{"compound": "Pt4Sc7Se4Te7", "space_group": "P-3m1", "method": "ML-r2SCAN", "bulk modulus B [GPa]": 62}
{"compound": "MgH2(110) (P42/mnm) with a BaNiO3(11-20) (P63/mmc) overlayer", "method": "ML-r²SCAN+rVV10 with HSE06 band edges", "VBO (BaNiO3 relative to MgH2) [eV]": -0.8}
{"compound": "Ta3Te", "space_group": "Pm-3n", "system": "Ta and Te on each other's sites, charge: 0", "method": "ML-r2SCAN", "formation energy of a close antisite pair [eV]": 1.9}
{"compound": "Cs3Y2Br9", "space_group": "R-3c", "method": "ML-r²SCAN+rVV10", "predicted VBM–CBM gap [eV]": 4.4}